Surrogate-model predictions

R-3m RbHoO2(0001) on I-42d MgGeP2(100) | ML-estimated r2SCAN+rVV10 | work of separation: 0.4 J/m2
Ibam Ba2ZnSb2(010) on Fm-3m SrO(100) | ML-estimated r2SCAN+rVV10 | work of separation: 0.55 J/m2